Compound	Space group	System	Functional	Frequency below which heat is carried (50%) [cm-1]
Si$_2$TeZn	R3m	temperature: 300 K	ML-r2SCAN+rVV10	59.3